trigonal In5Ge3 in P-3m1, trigonal, (10-12) slab / ML-r2SCAN meta-GGA / WF: 4.14 eV
P6222 NbGe2(10-10) on Fm-3m SrS(100) / ML-r²SCAN+rVV10 with HSE06 band edges (remark: this method failed a lab check) / Schottky barrier to the conduction band: 0.88 eV
triclinic PtZn2O4 in P1, triclinic / ML-r2SCAN meta-GGA (remark: without LO-TO splitting) / highest-frequency Γ mode without LO–TO splitting: 671 cm-1
orthorhombic Sr3Sb2O in Pbam, orthorhombic / ML-HSE06 hybrid DFT / predicted band-gap energy: 0.88 eV